compound & symmetry & theory & result \\
\hline
Y2In4Zn & C2/m, #12 & ML-r2SCAN meta-GGA & spectral width of the hyperbolic regime 0.000 eV \\
Ti3PN & Cmcm, #63 & ML-r2SCAN meta-GGA & σ_abs/V for a small spherical nanoparticle in water at λ = 400–700 nm 16.6 μm²/μm³ \\